Properties predicted by machine learning.

| Formula | Method | Remark | Total dielectric constant (electronic + ionic) |
|---|---|---|---|
| amorphous Ge34Si2S45Te19 | ML-r²SCAN | a learned potential made the glass | 11.1 |
| amorphous Ni30Ta7Se63 | ML-r²SCAN | a learned potential made the glass | 14.2 |